Surrogate-model predictions for known or invented materials.

Calculations on rhombohedral Rb2Li6GeB2O12 (R-3m, rhombohedral) with ML-DFT-r2SCAN yield a me*[001] of 1.5 m0.